These calculated values have been blurred a little, so none is exact

Chlorine on the carbon site neighboring titanium on the silicon site in 4H-SiC in P6_3mc, #186 was studied in approximate DFT-HSE06, where its E_bind (energy released on pairing) for Cl_C^{-1} + Ti_Si^{0} → (Cl_C–Ti_Si)^{-1} equals 1.23 eV.